- Pd8AgZn2 (C2/m): ML-DFT-r2SCAN bulk modulus B 165 GPa